Estimated by a model fitted to DFT

Calculations on a pair made of substitutional strontium on the hafnium site and a vanadium interstitial defect in monoclinic hafnia with ML-DFT-HSE06 yield a binding energy (positive if they attract) (Sr_Hf(-2) + vanadium_i(0) → Sr_Hf–vanadium_i(-2)) of 0.4 eV.
With ML-predicted HSE06, we obtain for one Be atom in an interstitial position with substitutional N on the O site as its nearest neighbour in α-Al2O3 (remark: shallow levels aren't counted) a +3/+2 level relative to the VBM of 0.52 eV.